Approximate values: calculated results with some random noise added.

Q: What is the approximate DFT-HSE06 transition level below conduction band (+1/0) for the (As_Ge–V_Ge) defect complex in rutile GeO2 (P4_2/mnm, no. 136) (remark: As_Ge–v_Ge(+1) can rearrange into a lower defect; the host may rearrange around As_Ge–v_Ge(+1); the host may rearrange around As_Ge–v_Ge(0); As_Ge–v_Ge can rearrange into a lower defect)? A: about 2.58 eV.
We consider the (N_O–V_Al) defect complex in α-Al2O3 (remark: N_O–v_Al can rearrange into a lower defect), for which the approximate DFT-HSE06 transition level below conduction band (-1/-3) is about 4.9 eV.
The entry for Mg on Ti's site next to Mg on Ti's site in tetragonal SrTiO3 (I4/mcm) (remark: sensitive to the host's soft mode; the perfect host can distort, which the reference lacks; the host may rearrange around Mg_Ti–Mg_Ti(-2)) records the approximate DFT-HSE06 transition level below conduction band (-2/-4) as about 2.65 eV.
For reference, the approximate DFT-HSE06 transition level below conduction band (-6/-8) for Sc on Hf's site next to Ta on Hf's site in HfO2 (Pca21) (remark: some electrons of Sc_Hf–Ta_Hf(-6) may be the host's own; Sc_Hf–Ta_Hf(-6) may not be converged; some electrons of Sc_Hf–Ta_Hf(-8) may be the host's own; Sc_Hf–Ta_Hf(-8) may not be converged) is -0.47 eV.
For the (C_O–Ge_Zr) defect complex in m-ZrO2 (remark: the host may rearrange around C_O–Ge_Zr(+6); C_O–Ge_Zr(+6) may not be converged), the transition level below conduction band (+6/+4) expected from approximate DFT-HSE06 is about 3.3 eV.
For the (H_i–H_i) defect complex in tetragonal HfSiO4 (I4_1/amd, no. 141), approximate DFT-HSE06 gives the transition level below conduction band (0/-2) as about 2.36 eV.
The transition level below conduction band (+1/0) for the (Ga_Sn–H_i) defect complex in cassiterite (SnO2), according to approximate DFT-HSE06, is 3.11 eV.
Checked the approximate DFT-HSE06 transition level below conduction band (+4/+2) for the (N_O–W_In) defect complex in c-In2O3 and got 2.21 eV.
For a system consisting of the (Ca_Al–V_O) defect complex in alpha-Al2O3 (R-3c, no. 167), the approximate DFT-HSE06 transition level below conduction band (+1/0) is about 4.11 eV.
For the transition level below conduction band (0/-4) of the (Si_Zr–V_Zr) defect complex in m-ZrO2 (remark: the host may rearrange around Si_Zr–v_Zr(0); Si_Zr–v_Zr(-4) may not be converged), approximate DFT-HSE06 yields about 3.3 eV.
For the (N_O–Zn_Al) defect complex in α-Al2O3 (R-3c, no. 167), we find the approximate DFT-HSE06 transition level below conduction band (0/-1) to be 6.2 eV.
The predicted transition level below conduction band (+1/0) for the (F_O–Fe_Ga) defect complex in monoclinic Ga2O3, using approximate DFT-HSE06, is about 1.22 eV.
Q: What is the approximate DFT-HSE06 transition level below conduction band (-1/-2) for a V_Si center in diamond cubic Si (Fd-3m, no. 227) (remark: the host may rearrange around v_Si(-2))? A: 0.24 eV.
In this work, the transition level below conduction band (+5/+1) for the (C_O–La_Hf) defect complex in monoclinic ZrHfO4 (Pc, no. 7, an ordered alloy) (remark: the host may rearrange around C_O–La_Hf(+5); C_O–La_Hf(+5) may not be converged) at the approximate DFT-HSE06 level is about 2.64 eV.
The approximate DFT-HSE06 number for the transition level below conduction band (+2/+1) of the (Ge_La–O_i) defect complex in hexagonal La2O3 is about 4.08 eV.
Question: For the (Se_As–Si_Ga) defect complex in zincblende GaAs, what is the transition level below conduction band (+2/0) in approximate DFT-HSE06? Answer: 0.52 eV.
We report the approximate DFT-HSE06 transition level below conduction band (+4/+3) for C on O's site next to Ti on Al's site in α-Al2O3 (R-3c) (remark: C_O–Ti_Al(+4) may not be converged) as 6.50 eV.
The approximate DFT-HSE06 transition level below conduction band (+2/+1) for the (C_N–P_Si) defect complex in β-Si3N4 (P6_3/m, no. 176) is 5.51 eV.
